LaN (space group No. 194), neutral V_N, N-rich limit
functional: ML-DFT-r2SCAN
E_f: 2.81 eV

Sr3NiRu2O9 (space group No. 194), neutral V_Ru, Ru-rich limit
functional: ML-r2SCAN+U
E_f: 7.45 eV

HfTi2AgN (space group No. 123), neutral V_N, N-rich limit
functional: ML-DFT-r2SCAN
E_f: 4.73 eV

Hf3Si (space group No. 86), neutral V_Si, Si-rich limit
functional: ML-DFT-r2SCAN
E_f: 3.99 eV

Y5Te2O12 (space group C2/m), neutral Y vacancy, Y-rich
functional: ML-DFT-r2SCAN
E_f: 8.46 eV

Ca3Bi2Te4O14 (space group No. 15), neutral V_O, O-rich limit
functional: ML-r2SCAN+U
E_f: 2.90 eV

MgRu2 (space group No. 194), neutral V_Ru, Ru-rich limit
functional: ML-DFT-r2SCAN
E_f: 1.57 eV

CoO2 (space group No. 205), neutral V_O, O-rich limit
functional: ML-DFT-r2SCAN
E_f: 1.90 eV

NaTeI4 (space group No. 119), neutral V_I, I-rich limit
functional: ML-DFT-r2SCAN
E_f: 0.59 eV

PbWO4 (space group No. 52), neutral V_Pb, Pb-rich limit
functional: ML-DFT-r2SCAN
E_f: 5.23 eV

NiPt3Sn4 (space group P21/m), neutral Pt vacancy, Pt-rich
functional: ML-DFT-r2SCAN
E_f: 1.40 eV

AcBiO2Te (space group No. 63), neutral V_Te, Te-rich limit
functional: ML-DFT-r2SCAN
E_f: 2.62 eV